Machine-learning estimates, not calculations

AuSn4(110) (Ccce)/ZrC(100) (Fm-3m) by estimated r²SCAN+rVV10 => separation work 1.71 J/m2